Surrogate-model predictions

monoclinic hafnia [P21/c, No. 14], (W(Hf) + As(Hf)) complex by ML-HSE06 hybrid DFT => binding energy of the complex (Fermi energy at mid-gap, energy cost of separating the pair) 0.12 eV
alpha-quartz silicon dioxide, (Cr(i) + N(O)) complex by ML-estimated HSE06 hybrid DFT => binding energy of the complex ((N(O)–Cr(i))^2+ formed from N(O)^0 + Cr(i)^2+, energy cost of separating the pair) 1.18 eV
AlN (aluminum nitride), (Ca(Al) + As(N)) complex by estimated HSE06 hybrid DFT => binding energy of the complex ((As(N)–Ca(Al))^5+ formed from As(N)^3+ + Ca(Al)^+ + h⁺, energy cost of separating the pair) 2.59 eV
β-gallium(III) oxide [C2/m, No. 12], (N(O) + Al(Ga)) complex by ML-HSE06 hybrid DFT => binding energy of the complex ((Al(Ga)–N(O))^- formed from Al(Ga)^0 + N(O)^-, energy cost of separating the pair) -0.24 eV
4H-silicon carbide, (Mn(i) + O(Si)) complex by surrogate HSE06 hybrid DFT => binding energy of the complex ((O(Si)–Mn(i))^2+ formed from O(Si)^+ + Mn(i)^+, energy cost of separating the pair) 1.87 eV
GaN (gallium(III) nitride), (N(i) + Ga(i)) complex by ML-HSE06 hybrid DFT => binding energy of the complex ((Ga(i)–N(i))^0 formed from Ga(i)^+ + N(i)^-, energy cost of separating the pair) 2.43 eV
α-aluminum oxide [R-3c, No. 167], (Se(O) + Ge(Al)) complex by ML-predicted HSE06 hybrid DFT => binding energy of the complex ((Ge(Al)–Se(O))^+ formed from Ge(Al)^+ + Se(O)^0, energy cost of separating the pair) 0.5 eV
InP (indium(III) phosphide), (Na(i) + As(In)) complex by ML-HSE06 hybrid DFT => binding energy of the complex (Fermi energy at the valence band edge, energy cost of separating the pair) -0.64 eV
ordered Hf0.5Zr0.5O2 [Pc, No. 7], (v(O) + Ba(Hf)) complex, ordered arrangement of the alloy atoms by ML-estimated HSE06 hybrid DFT => binding energy of the complex ((Ba(Hf)–v(O))^4- formed from Ba(Hf)^2- + v(O)^2-, energy cost of separating the pair) 0.35 eV
monoclinic ZrO2 [P21/c], Lu on Zr's site next to interstitial C by ML-predicted HSE06 hybrid DFT => binding energy of the complex (neutral defects, energy cost of separating the pair) 3.08 eV
C-type scandia, (v(O) + Al(Sc)) complex by ML-predicted HSE06 hybrid DFT => binding energy of the complex ((Al(Sc)–v(O))^2- formed from Al(Sc)^- + v(O)^-, energy cost of separating the pair) 0.17 eV
Si (silicon), (Li(i) + Cr(i)) complex by ML-estimated HSE06 hybrid DFT => binding energy of the complex (Fermi energy at the conduction band edge, energy cost of separating the pair) 0.34 eV
molybdenite (molybdenum disulphide) [P63/mmc, No. 194], (Li(i) + Li(Mo)) complex by ML-estimated HSE06 hybrid DFT => binding energy of the complex (neutral defects, energy cost of separating the pair) 2.15 eV
GaAs (gallium(III) arsenide), (Ni(i) + Zr(Ga)) complex by ML-estimated HSE06 hybrid DFT => binding energy of the complex (neutral defects, energy cost of separating the pair) 0.14 eV